ML estimates for materials that may not exist (not first-principles results).

When titanium silicon strontium oxynitride glass (Si/(Ti+Si+Sr) = 0.35, Sr/(Ti+Si+Sr) = 0.03, N/(N+O) = 0.23) is calculated with ML-HSE (remark: a learned potential made the glass), the estimated gap with tail states is 3.09 eV.
We ran ML-r²SCAN on the (010) surface of NbO in C2/m and found that its work function is 3.14 eV.